Calculated results with some random noise added

Q: What does approximate HSE06 give for the As_Si-B_Si pair in silicon?
A: The binding energy (positive if they attract) (As_Si(+1) + B_Si(-1) → As_Si–B_Si(0)) is 0 eV.

Task: estimate the approximate HSE06 result for a complex of Ca substituting for Al and substitutional Mg on the Al site at nearest-neighbour separation in alpha-Al2O3 (R-3c).
Answer: E_B (neutral) 0.69 eV

Task: estimate the approximate HSE06 result for a nearest-neighbor pair of a Li_i interstitial and Li in place of one Ga atom in alpha-GaN.
Answer: pair binding energy (Li_Ga(0) + Li_i(+1) → Li_Ga–Li_i(+1)) 0.92 eV

Q: What does approximate hybrid DFT (HSE06) give for a complex of vanadium on the Si site and H in an interstitial position in 4H-SiC?
A: The pair binding energy for neutral pair from neutral constituents (positive = bound) is 2.05 eV.